Machine-learning estimates, not calculations

| crystal | symmetry | system | method | remark | result |
|---|---|---|---|---|---|
| ZnO | P63mc | vacancy-mediated In_Zn (V_Zn partner) [-1], wurtzite | ML-r2SCAN | - | diffusion barrier 1.21 eV |
| Hf0.5Zr0.5O2 in hafnia's polar orthorhombic form, with Hf and Zr in alternate (001) planes | - | Y at a Zr site beside In in place of one Zr atom | surrogate HSE06 | shallow levels aren't counted | ε(+1/0) above the valence band maximum 0.53 eV |
| monoclinic HfO2 | - | S on O's site next to Y on Hf's site | estimated HSE06 | - | binding energy (positive if they attract) (S_O(-1) + Y_Hf(-1) → S_O–Y_Hf(-2)) 0.11 eV |
| Si-I | - | Ge on Si's site next to interstitial Ni | ML-HSE06 | - | binding energy, neutral complex from neutral partners -0.07 eV |
| 4H-SiC | P63mc | Ba_C substitution next to Zn substituting for C | surrogate HSE06 | - | neutral-state association energy 2.22 eV |
| α-Al2O3 | - | Sn on Al's site next to Zn on Al's site | ML-estimated HSE06 | - | binding energy (positive if they attract) (Sn_Al(+1) + Zn_Al(+1) → Sn_Al–Zn_Al(+2)) -0.3 eV |
| hexagonal GaN | - | Te on N's site next to interstitial Fe | surrogate HSE06 | - | binding energy (positive if they attract) (Te_N(+1) + Fe_i(+1) → Te_N–Fe_i(+2)) -0.37 eV |
| wurtzite BeO | - | Ba on Be's site next to C on Be's site | ML-HSE06 | - | complex binding energy, Ba_Be(0) + C_Be(-2) → Ba_Be–C_Be(-2) 1.74 eV |